1. Fe in Fm-3m, dilute Nb dopant: ML-r2SCAN impurity solution energy relative to its pure element 0.20 eV
2. Sb in R-3m, dilute Ba dopant: ML-r2SCAN+rVV10 impurity solution energy relative to its pure element -1.11 eV
3. C in P6_3/mmc, dilute B_C: ML-r2SCAN+rVV10 impurity solution energy relative to its pure element 1.04 eV